Estimates, from a fitted model

Table. ML-estimated elastic modulus [GPa].
Fe0.6Mo0.4 = 270
ordered Ta0.5Nb0.5AlS4 = 59
Ta3BeNb6VO26 = 160
ScGa3S6Te3 = 50
RbTe3H12N2 = 14
Ti0.11V0.89C = 460
Y6Se2O13 = 130
Bi0.55Sb1.45Te3 = 49